Estimates from a network trained on simulations (not first-principles results).

compound, functional, grain boundary segregation free energy [eV]
K in an hcp Co matrix (T = 600 K), ML-r2SCAN, -1.75
Zr in an hcp Co matrix (T = 700 K), ML-r2SCAN, -0.89
Mn solute in Ni at 700 K, ML-r2SCAN, -0.21
Ta in Al at 750 K, ML-r2SCAN, -0.31
Tc solute in Ni at 800 K, ML-r2SCAN, -0.22
Sr solute in Ag at 850 K, ML-r2SCAN, -0.84
Fe solute in Cu at 700 K, ML-r2SCAN, -0.14
Ca in Cu at 450 K, ML-r2SCAN, -1.41
Li solute in Ti at 900 K, ML-r2SCAN, -0.15
Tl in an hcp Co matrix (T = 600 K), ML-r2SCAN, -0.83
F solute in Au at 900 K, ML-r2SCAN, -0.42
Au solute in Al at 500 K, ML-r2SCAN, -0.45
S solute in Cu at 400 K, ML-r2SCAN, -1.04
S in an hcp Co matrix (T = 500 K), ML-r2SCAN, -0.98
Hg in Rh at 500 K, ML-r2SCAN, -0.73
Ta solute in Ni at 850 K, ML-r2SCAN, -0.50